Estimated by a model fitted to DFT

estimated HSE06 gives Ga on Sr's site next to Ti on O's site in tetragonal SrTiO3 (I4/mcm) an E_bind (neutral defects, positive if bound) of 1.52 eV.
ML-estimated HSE06 gives a complex of a F-for-C substitution and a Sc-for-C substitution in 4H-silicon carbide an E_bind (neutral defects, positive if bound) of 3.26 eV.